Surrogate-model predictions

Ni$_3$B (011) grown on CoPt (001) by estimated r²SCAN+rVV10 => ideal work of separation 4.38 J m⁻²
Cr (111) grown on Mo (110) by estimated r²SCAN+rVV10 => ideal work of separation 4.37 J m⁻²
TiIr$_3$ (110) grown on RuS$_2$ (100) by estimated r²SCAN+rVV10 (remark: this method failed a lab check: work of separation) => ideal work of separation 2.71 J m⁻²
R-3m MgAl2Se4(0001) on R-3m Bi2Te2Se(0001) by estimated r²SCAN+rVV10 => ideal work of separation 0.2 J m⁻²
Pnnm Pd2B(101) on Pm-3m ThRh3(110) by estimated r²SCAN+rVV10 => ideal work of separation 4.12 J m⁻²
TbMg (110) grown on Zn$_2$PN$_3$ (100) by estimated r²SCAN+rVV10 (remark: this method failed a lab check: work of separation) => ideal work of separation 2.27 J m⁻²
Fm-3m Xe(100) on Fm-3m MnO(100) by estimated r²SCAN+rVV10 => ideal work of separation 0.32 J m⁻²
Cr$_2$AlC (0001) grown on TlAgTe (001) by estimated r²SCAN+rVV10 (remark: this method failed a lab check: work of separation) => ideal work of separation 2.22 J m⁻²